| Formula | Functional | Remark | n-type Schottky barrier [eV] |
|---|---|---|---|
| monolayer PtSe₂/Au(111) interface | ML-r²SCAN+rVV10 with HSE06 band edges | this method failed a lab check | 0.80 |
| monolayer MoSi2N4 on Pt3Sn(111) | ML-r²SCAN+rVV10 with HSE06 band edges | this method failed a lab check | 0.95 |